tetragonal Rb2SrRuO6 [I4/m] by ML-HSE06 => estimated band gap 1.47 eV